Sc₃SiS₂ (space group No. 15), (131) surface plane by ML-r2SCAN → vacuum work function 3.41 eV
CsPa3O8 (space group R-3m) by ML-r2SCAN+rVV10 → K0 101 GPa
P6̄m2 WC(101̄0) contact on Pm3̄m SrTiO₃(100) by ML-r2SCAN+rVV10 with HSE06 band edges (remark: this method failed a lab check) → n-SBH 1.26 eV
CsMo(AsO4)2 (space group P-1) by ML-r2SCAN+rVV10 → K0 36.9 GPa